These calculated values have been blurred a little, so none is exact

Q: What does approximate HSE06 give for the Si–H complex (Si_Zr–H_i) in monoclinic zirconia (#14)?
A: The ε(1+/1-) − E_v is 3.44 eV.